crystal; space group; functional; conduction-band effective mass [mₑ]
Sr2SnO4 (strontium orthostannate); Pccn, No. 56; ML-r²SCAN; 0.40
InGa2BiTe6; P-1, No. 2; ML-r2SCAN+rVV10; 0.35
La2Zr2O5Te2; C2/m, No. 12; ML-r2SCAN+rVV10; 0.94
HgCd(SeCN)4; I-4, No. 82; ML-r²SCAN; 1.27
Mg3BeZnTe5; P1; ML-r2SCAN+rVV10; 0.35
KNa3Se2; Pmc2_1, No. 26; ML-r2SCAN+rVV10; 0.253
SbH19C6Br4O7; P1, No. 1; ML-r2SCAN+rVV10; 3.9
PbSn3O8; P-3m1, No. 164; ML-r2SCAN+rVV10; 0.261
C24H20Br2Nb2O4; P-1, No. 2; ML-r2SCAN+rVV10; 9.5
Cs2LiGaF6; Fm-3m, No. 225; ML-r²SCAN; 0.56
Ca3SrNb2O9; P-3m1, No. 164; ML-r²SCAN; 0.98
Tl2Cr2USe6; C2/m, No. 12; ML-r2SCAN+rVV10; 1.45
CaGe2O5; P3; ML-r2SCAN, over all directions; 0.38
Al2TeAu2Se3; P-1, No. 2; ML-r2SCAN+rVV10; 0.41
C13H19P3S2; Cmm2; ML-r2SCAN+rVV10; 3.6
CaIn2O4 (calcium indate); Pnma, No. 62; ML-r²SCAN; 0.29